# Surrogate-model predictions for possibly hypothetical materials

When amorphous Sb14Se86 is calculated with ML-r2SCAN+rVV10 (remark: a learned potential made the glass), the density is 4.58 g cm⁻³. We ran ML-r2SCAN+rVV10 on amorphous Hf18.1Nb13.1O68.8 (remark: a learned potential made the glass) and found that its density is 7.11 g cm⁻³. We ran ML-r2SCAN+rVV10 on amorphous Pb72W17Si11 oxide (remark: a learned potential made the glass) and found that its density is 7.58 g cm⁻³. When amorphous SbTeSe (atomic ratio Sb:Te:Se = 7:26:67) is calculated with ML-r2SCAN+rVV10 (remark: a learned potential made the glass), the density is 4.90 g cm⁻³. When amorphous FeGaB (atomic ratio Fe:Ga:B = 84:3:13) is calculated with ML-r2SCAN meta-GGA (remark: a learned potential made the glass), the density is 7.47 g cm⁻³. When amorphous GaAsSe (atomic ratio Ga:As:Se = 7:13:80) is calculated with ML-r2SCAN+rVV10 (remark: a learned potential made the glass), the density is 4.35 g cm⁻³. We ran ML-r2SCAN meta-GGA on amorphous CoHfB (atomic ratio Co:Hf:B = 75:9:16) (remark: a learned potential made the glass) and found that its density is 9.52 g cm⁻³. We ran ML-r2SCAN+rVV10 on amorphous Ti–Hf–O–N (31.9 at.% Ti, 3.5 at.% Hf, 51.6 at.% O and 12.9 at.% N) (remark: a learned potential made the glass) and found that its density is 4.73 g cm⁻³. We ran ML-r2SCAN+rVV10 on amorphous TiSe (atomic ratio Ti:Se = 22:78) (remark: a learned potential made the glass) and found that its density is 4.29 g cm⁻³. We ran ML-r2SCAN meta-GGA on amorphous NiB (atomic ratio Ni:B = 41:59) (remark: a learned potential made the glass) and found that its density is 6.48 g cm⁻³. When amorphous Hf18.9Ta9.1La4.6O67.4 is calculated with ML-r2SCAN+rVV10 (remark: a learned potential made the glass), the density is 8.59 g cm⁻³. We ran ML-r2SCAN+rVV10 on amorphous Ge39As13S48 (remark: a learned potential made the glass) and found that its density is 3.59 g cm⁻³.